Compound & Symmetry & System & Method & Remark & Result \\
\hline
Ir₆ZnAl₅ & #123 & (001) surface plane & ML-r2SCAN meta-GGA & - & r2SCAN-calculated sulfur adsorption energy ΔE_S -1.8 eV \\
amorphous Bi60Si40 oxide & - & - & ML-r2SCAN with HSE06's shift & a learned potential made the glass; this method failed a lab check & estimated band gap energy by the Tauc method 3.9 eV \\